A fitted model's guesses for known or invented materials (not simulated directly).

compound; symmetry; system; theory; remark; result
a-Se0.33Sb0.27Ge0.2Te0.2; -; -; ML-r2SCAN+rVV10; a learned potential made the glass; E_form -0.07 eV per atom
monoclinic Sc8Ta2Ti4O27 (scandium tantalum titanium oxide); P2_1; -; ML-r2SCANh; -; optical permittivity ε_opt 4.97
monoclinic Zn2WO10V2; C2/m; -; ML-r2SCAN meta-GGA; -; E_f -2.23 eV per atom
rhombohedral Sr8PdN4 (strontium palladium nitride); R-3m; N hopping between interstitial positions, path: the easiest; ML-r2SCAN on a learned potential's paths; -; migration barrier Em 1.01 eV
Rh(001) on top of litharge-structured PbO(001); -; -; ML-r2SCAN+rVV10 with HSE06 band edges; -; n-type barrier height 0.85 eV
monolayer HfSe2 contacted by Mo(100); -; -; ML-r2SCAN+rVV10; -; unrelaxed interfacial cleavage energy 2.05 J m-2
monolayer Bi2Se3 contacted by W(110); -; -; ML-r2SCAN+rVV10; -; unrelaxed interfacial cleavage energy 4.90 J m-2
monoclinic BaCu3SiAgSb2S8; P2_1/m; -; ML-r2SCAN+D4; -; r2SCAN-BTE orientationally averaged lattice thermal conductivity at 300 K in the isotopically pure limit 0.64 W/(m K)
orthorhombic Mn2CaGeN4; P2_12_12_1; -; ML-r2SCAN meta-GGA; -; shear modulus of elasticity 58 GPa
orthorhombic Sr3As4 (strontium arsenide); Fdd2; substitutional C on the As site; ML-DD-RSH-CAM; further charges may be stable; (1-/0) thermodynamic transition level above the valence band edge 1.14 eV
Zn(0001) on La2SiO5(−101) (X1 oxyorthosilicate structure); -; -; ML-r2SCAN+rVV10; this method failed a lab check; ideal work of separation 0.70 J m-2
MgAl4Ag; C2/m; -; ML-r2SCAN meta-GGA; -; E_f 0.02 eV per atom
bcc columbium; -; isolated Ga solute atom; ML-r2SCAN meta-GGA; -; solution energy E_sol (elemental solute reference) -0.79 eV
Ta7V42Pt2W3; I-4m2; -; ML-r2SCAN meta-GGA; -; E_f -0.11 eV per atom
Mg2NF; I41/amd; Pd on N's site; ML-r2SCAN with HSE06 band edges; further charges may be stable; (1-/0) thermodynamic transition level above the valence band edge 2.51 eV
cubic Ge3Cr2O; P4_132; neutral O-site vacancy, O-rich; ML-r2SCAN meta-GGA; -; defect formation enthalpy ΔHf 3.33 eV